Estimates, from a fitted model

For each compound: ML-estimated band gap E_g [eV]; ML-estimated bulk modulus [GPa]; ML-estimated Young modulus [GPa]; ML-estimated highest zone-centre phonon frequency [cm⁻¹]
cobalt tin oxide (Co0.42Sn0.58O2): 1.71 191 238 760
gadolinium scandium selenide (Gd1.4Sc0.6Se3): 1.02 70 82 240
Bi2PSSe (C2/m): 0.69 36.3 39.8 450
magnesium indium gallium sulfide (MgInGaS4): 3.23 51 58 400
CuInSe0.47S1.53: 1.37 64 67 320
In0.03Ga0.9As0.1P0.97: 2.11 83 127 390
SbSe0.9Te0.1I: 1.58 20.8 26.2 210
sodium tantalum vanadium oxide (NaTa0.4V0.6O3): 3.00 50 72 970